Estimated by a model fitted to DFT

Calculations on the Fe–Mn complex (Fe_Ga–Mn_i) in CuAu-I ordered In0.5Ga0.5As (compositionally ordered alloy) with ML-HSE06 yield a binding energy E_b for (Fe_Ga–Mn_i)^0 from Fe_Ga^- + Mn_i^+ (> 0 is attractive) of 0.81 eV.
Calculations on the Mn–N complex (Mn_Ga–N_O) in beta-Ga2O3 with surrogate HSE06 yield a binding energy E_b for (Mn_Ga–N_O)^2- from Mn_Ga^- + N_O^- (> 0 is attractive) of -0.79 eV.
Calculations on the P–Cl complex (P_N–Cl_i) in hexagonal GaN with ML-HSE06 yield a binding energy E_b for (P_N–Cl_i)^- from P_N^0 + Cl_i^- (> 0 is attractive) of 0.21 eV.
Calculations on the P–Zn complex (P_Sn–Zn_Sn) in α-SnO with estimated HSE06 yield a binding energy E_b for Fermi energy at the conduction band edge (> 0 is attractive) of 0.49 eV.
Calculations on the Sb–vacancy complex (Sb_Si–V_Si) in sinoite (Si2N2O) with estimated HSE06 yield a binding energy E_b for (Sb_Si–V_Si)^3- from Sb_Si^- + V_Si^2- (> 0 is attractive) of 2.98 eV.
Calculations on the C–Li complex (C_Al–Li_Al) in α-Al2O3 with estimated HSE06 yield a binding energy E_b for neutral pair from neutral constituents (> 0 is attractive) of 5.2 eV.
Calculations on the Cd–Sr complex (Cd_W–Sr_W) in 2H-WSe2 with ML-HSE06 yield a binding energy E_b for (Cd_W–Sr_W)^3- from Cd_W^2- + Sr_W^- (> 0 is attractive) of 0.15 eV.
With ML-predicted HSE06, we obtain for the Fe–vacancy complex (Fe_Si–V_Si) in beta-Si3N4 a binding energy E_b for neutral pair from neutral constituents (> 0 is attractive) of 0.97 eV.
With estimated HSE06, we obtain for the Ca–S complex (Ca_Be–S_O) in bromellite (BeO) a binding energy E_b for (Ca_Be–S_O)^+ from Ca_Be^0 + S_O^+ (> 0 is attractive) of 1.02 eV.
With surrogate HSE06, we obtain for the Ga–Li complex (Ga_O–Li_i) in low quartz (SiO2) a binding energy E_b for neutral pair from neutral constituents (> 0 is attractive) of 5.01 eV.
Calculations on the B–Hf complex (B_N–Hf_B) in hexagonal BN with ML-estimated HSE06 yield a binding energy E_b for (B_N–Hf_B)^+ from B_N^0 + Hf_B^+ (> 0 is attractive) of 0.77 eV.
With ML-predicted HSE06, we obtain for the O–Y complex (O_S–Y_Mo) in 2H-MoS2 a binding energy E_b for Fermi energy at the conduction band edge (> 0 is attractive) of 0.7 eV.